# A fitted model's guesses for materials that may not exist

* (101) SbPO4 surface (I41/a): ML-DFT-r2SCAN VBM depth below vacuum 6.73 eV
* amorphous Si–Y–O–N (25.1 at.% Si, 12.4 at.% Y, 50 at.% O and 12.5 at.% N): ML-DFT-HSE06 (remark: a learned potential made the glass) estimated Eg (with band tails) 4.76 eV
* HfAl2Rh4 (I4/mmm): ML-DFT-r2SCAN intraband plasma frequency 4.15 eV
* RhOCl (Pmmn): ML-r2SCAN+rVV10 conduction-band effective mass 0.65 m₀
* (001) ScHfPSiO8 surface (I-4m2): ML-DFT-r2SCAN VBM depth below vacuum 7.83 eV
* MnCo2 (P4/mmm), (110) surface: ML-DFT-r2SCAN surface energy σ 2.37 J m⁻²
* Sr3Sc4In2F24 (C2/m), fluorine vacancy defect (VF): ML-DD-RSH-CAM (remark: further charges may be stable) donor level (0/1+) above Ev 8.90 eV
* Sr8In4Ge9 (I4mm): ML-DFT-r2SCAN estimated bandgap energy 0.00 eV
* (110) CaMg4V2 surface (Cmmm): ML-DFT-r2SCAN surface energy σ 0.89 J m⁻²
* Cs2AlOHF5 (P21/c), Cs vacancy: ML-r2SCAN with HSE06 band edges (remark: further charges may be stable) donor level (0/1+) above Ev 1.03 eV
* In0.75Al0.1875Ga0.0625As–AlAs0.375Sb0.625 heterointerface, pseudomorphic on InP0.75Sb0.25(001): ML-HSE06+SOC (remark: this method failed a lab check) ΔEc (second layer relative to the first layer) 0.91 eV
* amorphous GeTeS (atomic ratio Ge:Te:S = 59:12:29): ML-r2SCAN+rVV10 (remark: a learned potential made the glass) gravimetric density 4.47 g/cc